Output of a DFT surrogate for possibly hypothetical materials.

ML-r2SCAN shifted to the HSE06 gap gives ZnDySF [P4/nmm, tetragonal] a n$_o$(589 nm) of 3.2.